Wherever a method is named below, the value is a machine-learned estimate of what it would give, not a calculation or measurement. Some random noise has been added.

The estimated HSE06 pair stabilization energy (energy saved by combining two neutral defects into a neutral complex) for a pair of adjacent defects in Si comprising Re substituting for Si and an extra Pt atom between lattice sites is about 3.0 eV.
For Si2N2O with a single O vacancy sitting right next to the Ge_Si substitutional defect, the defect binding energy (pair and separate parts all uncharged, positive means bound) expected from estimated HSE06 is 1.2 eV.
Within the estimated r2SCAN approximation, the impurity-modified work of separation for Au(111) in contact with Ti-ended TiB2(0001) (aluminium diboride structure) across an interface containing 7.2 Mg atoms per square nanometre (remark: not checked against measurements) takes the value 3.0 J/m².
The estimated r2SCAN value of the segregation energy (dopant energy at the best interface site minus that inside the semiconductor) for B on the Si sublattice at the junction of Zr5Si3 and Si(111) (remark: an idealized interface) is about -0.86 eV.
